## hexagonal Os(10-11)/monoclinic Nb2O5(100) interface
ML-r²SCAN+rVV10 with HSE06 band edges results
remark: this method failed a lab check
electron barrier: 0.78 eV

## cubic Yb(110)/cubic BaS(100) interface
ML-r²SCAN+rVV10 with HSE06 band edges results
remark: this method failed a lab check
electron barrier: 0.07 eV

## hexagonal Zr(10-10)/rhombohedral Sr3V2O8(0001) interface
ML-r²SCAN+rVV10 with HSE06 band edges results
remark: this method failed a lab check
electron barrier: 0.50 eV

## cubic Ni(111)/hexagonal Li3N(10-10) interface
ML-r²SCAN+rVV10 with HSE06 band edges results
remark: this method failed a lab check
electron barrier: 0.64 eV

## hexagonal TaSi2(10-10)/orthorhombic Cu2HgSiS4(110) interface
ML-r²SCAN+rVV10 with HSE06 band edges results
remark: this method failed a lab check
electron barrier: 0.63 eV

## cubic V(110)/orthorhombic Sr3GeO(100) interface
ML-r²SCAN+rVV10 with HSE06 band edges results
remark: this method failed a lab check
electron barrier: 0.61 eV

## tetragonal TiH2(101)/monoclinic HfZrO4(001) [ferroelectric hafnia (100)] interface
ML-r²SCAN+rVV10 with HSE06 band edges results
remark: this method failed a lab check
electron barrier: 1.35 eV

## tetragonal YSi2(103)/hexagonal MoS2(0001) interface
ML-r²SCAN+rVV10 with HSE06 band edges results
remark: this method failed a lab check
electron barrier: 0.35 eV

## cubic Mo3Ge(100)/CO2(100) (Pca21) interface
ML-r²SCAN+rVV10 with HSE06 band edges results
remark: this method failed a lab check
electron barrier: 2.65 eV

## tetragonal TaMoN(001)/monoclinic Ba3As14(010) interface
ML-r²SCAN+rVV10 with HSE06 band edges results
remark: this method failed a lab check
electron barrier: 0.87 eV

## hexagonal ZrTe(11-20)/cubic Ca3SnO(100) interface, lattice match 3
ML-r²SCAN+rVV10 with HSE06 band edges results
remark: this method failed a lab check
electron barrier: 0.66 eV

## cubic ErMg(110)/monoclinic Ba2Bi2O5(100) interface
ML-r²SCAN+rVV10 with HSE06 band edges results
remark: this method failed a lab check; 4f levels left out
electron barrier: 0.37 eV